A neutral vacancy on the Hf sublattice in orthorhombic FeHfSb [#62] (Hf-rich regime) was studied in ML-DFT (r2SCAN), where its formation enthalpy equals 1.38 eV.
A neutral vacancy on the N sublattice in trigonal ZrSi2N4 [#144] (N-rich regime) was studied in ML-DFT (r2SCAN), where its formation enthalpy equals 4.23 eV.
A neutral vacancy on the N sublattice in cubic Mg3Ga3N [#227] (N-rich regime) was studied in ML-DFT (r2SCAN), where its formation enthalpy equals 2.46 eV.
A neutral N vacancy in Zr9Nb3WN19 [I4mm] (N-rich) was studied in ML-DFT (r2SCAN), where its formation enthalpy equals 0.24 eV.
Within ML-DFT (r2SCAN), a neutral vacancy on the O sublattice in trigonal W2ZrLi2O9 [#144] (O-rich regime) is found to have a formation enthalpy of 5.25 eV.
Within ML-DFT (r2SCAN), a neutral O vacancy in Y4Zr3O12 [P-1] (O-rich) is found to have a formation enthalpy of 6.67 eV.
Within ML-DFT (r2SCAN), a neutral vacancy on the Ga sublattice in rhombohedral Ga4ZnSb4Se [#160] (Ga-rich regime) is found to have a formation enthalpy of 1.99 eV.
Within ML-DFT (r2SCAN), a neutral vacancy on the Dy sublattice in tetragonal Co4DyB4 [#137] (Dy-rich regime) is found to have a formation enthalpy of 4.37 eV.
Within ML-DFT (r2SCAN), a neutral vacancy on the Ga sublattice in tetragonal Ga7CdBa2 [#115] (Ga-rich regime) is found to have a formation enthalpy of 0.82 eV.
Within ML-r²SCAN+rVV10, a neutral vacancy on the F sublattice in monoclinic NbInO2F2 [#6] (F-rich regime) is found to have a formation enthalpy of 5.57 eV.
A neutral vacancy on the O sublattice in rhombohedral Ti3MnO6 [#146] (O-rich regime) was studied in ML-DFT (r2SCAN), where its formation enthalpy equals 5.96 eV.
A neutral O vacancy in LaInO3 [P63cm] (O-rich) was studied in ML-DFT (r2SCAN), where its formation enthalpy equals 4.10 eV.
A neutral N vacancy in SrZrN2 [R-3m] (N-rich) was studied in ML-DFT (r2SCAN), where its formation enthalpy equals 2.59 eV.
A neutral vacancy on the O sublattice in monoclinic Cd2CrBaSeO8 [#5] (O-rich regime) was studied in ML-DFT (r2SCAN), where its formation enthalpy equals 1.96 eV.
Within ML-DFT (r2SCAN), a neutral vacancy on the Co sublattice in monoclinic Pd4CoFe [#12] (Co-rich regime) is found to have a formation enthalpy of 1.29 eV.
Within ML-DFT (r2SCAN), a neutral vacancy on the O sublattice in monoclinic FrSe3O8 [#15] (O-rich regime) is found to have a formation enthalpy of 0.51 eV.